Estimates for ideal, clean interfaces

compound, functional, remark, work of separation [J m⁻²]
cubic LiI(111) covered by rhombohedral Al₄C₃(0001), ML-r²SCAN+rVV10, -, 0.4
Pm-3m YPt3(100) on P213 FeSi(110), ML-r²SCAN+rVV10, this method failed a lab check: work of separation, 4.4
rhombohedral NiTiO₃(101̄1) covered by orthorhombic Sr₂Ge(100), ML-r²SCAN+rVV10, -, 1.9
SiC(100) [F4̄3m] covered by cubic LaSe(100), ML-r²SCAN+rVV10, this method failed a lab check: work of separation, 3.4
cubic GaP(100) covered by α-Al(100), ML-r²SCAN+rVV10, this method failed a lab check: work of separation, 1.5
Pnma Nb2C(011) on I-42d MgGeAs2(100), ML-r²SCAN+rVV10, this method failed a lab check: work of separation, 2.6
spinel Mg₂GeO₄(110) covered by cubic Pd₃Sn(110), ML-r²SCAN+rVV10, this method failed a lab check: work of separation, 1.9
cubic Y₂Ti₂O₇(110) covered by cubic Ta₃Al₂C(110), ML-r²SCAN+rVV10, this method failed a lab check: work of separation, 1.9
413 MAX phase AlTi₄N₃(0001) covered by hexagonal Hf₅Ge₃(0001), ML-r²SCAN+rVV10, -, 4.2
rhombohedral Ni₃C(101̄4) covered by rock-salt HgPo(100), ML-r²SCAN+rVV10, -, 2.6
Pbcn Mo2C(101) on F-43m GaSb(110), ML-r²SCAN+rVV10, this method failed a lab check: work of separation, 2.3
Pm-3m NdHg(110) on R-3m CaCN2(11-20), ML-r²SCAN+rVV10, this method failed a lab check: work of separation, 0.9